Calculated results with some random noise added

{"compound": "monoclinic HfO2", "system": "Ca on Hf's site next to interstitial H", "method": "approximate HSE06", "remark": "the host may rearrange around Ca_Hf–H_i(+1); the host may rearrange around Ca_Hf(0)", "binding energy (positive if they attract) (Ca_Hf(0) + H_i(+1) → Ca_Hf–H_i(+1)) [eV]": 0.27}